Estimates, from a fitted model

For each compound: ML-estimated coefficient of linear thermal expansion [10⁻⁶/K]; ML-estimated formation enthalpy [eV per atom]
NaO<sub>18</sub>Ta<sub>7</sub>, 4.8 -3.04
Ti0.6Ce0.4O2, 6.8 -3.47
CuSi<sub>2</sub>, 11 0.00
Cl<sub>13</sub>KNa<sub>6</sub>Pd<sub>3</sub>, 42 -1.57
Fe<sub>6</sub>Hf<sub>2</sub>Si<sub>5</sub>, 10 -0.55
Ir<sub>0.83</sub>Rh<sub>0.17</sub>, 6.8 -0.01
NaP3, 22 -0.25
GaSb<sub>0.93</sub>As<sub>0.07</sub>, 6.5 -0.22
C<sub>2</sub>CoN<sub>2</sub>, 9 0.31
TiZrF<sub>6.25</sub>H<sub>0.25</sub>, 3.1 -3.60
Ir<sub>0.81</sub>Rh<sub>0.19</sub>, 6.7 0.00
Mg1.92Cr0.08SiO4, 9 -3.16
Fe<sub>0.53</sub>Yb<sub>0.47</sub>, 18 -0.06
KO<sub>8</sub>TmW<sub>2</sub>, 10 -2.71
CdSm<sub>4</sub>Te<sub>7</sub>, 12 -1.44
rhombohedral Cu<sub>2</sub>Fe<sub>15</sub>La<sub>2</sub> [R-3m, #166], 11 0.02